Estimates, from a fitted model

For each compound: ML-estimated hardness [GPa]; ML-estimated melting point [K]; ML-estimated thermal expansion coefficient [10⁻⁶ K⁻¹]; ML-estimated Debye temperature [K]
CoB2 (cobalt boride): 16.3 1745 9 800
La0.77Ho2.23NbO7 (lanthanum holmium niobium oxide): 8.4 2304 9 430
Gd2MgSi2: 5.5 1827 12 350
Cu4.1Ag0.9S (copper silver sulfide): 1.79 1110 17 250
Cs3BiS3: 0.71 981 29 130
AgHgAsO3: 1.95 804 17 190
LuHfNbC3 (lutetium hafnium niobium carbide): 19.1 3204 7.4 520
PdSb0.57Bi1.215As0.135: 3.23 847 15 170
Cr3N2 (chromium nitride) [Pnma, #62]: 16.7 1969 10 680
VN0.98As0.02: 13.8 2584 9 740
AgZr2N3 (silver zirconium nitride): 10.4 2082 6.9 410
CrGe2 (chromium germanide): 4.87 1200 18 470
PbSiGe3: 3.97 770 6.3 260
LiGa0.6Ti0.4: 3.08 1031 22 380
Ti0.23Hf0.77C [Fm-3m]: 28.8 3813 7.7 600
Rb4GeP4O12: 3.57 1027 25 320
HCAs: 1.96 382 28 180
NbSe1.82S0.18: 3.55 1518 11 230
CeBIr3: 8.9 1941 7.9 240
Sb2Te2Pb2S3: 0.434 936 18 170
CrNiC2 (chromium nickel carbide): 12.5 1602 9 640
Ge2MgY2 [P4/mbm, #127]: 5.3 1913 13 380
Rb6Sr3Mn4Cl20 (rubidium strontium manganese chloride): 0.67 891 26 210
DyInO3: 8.7 2344 7.9 410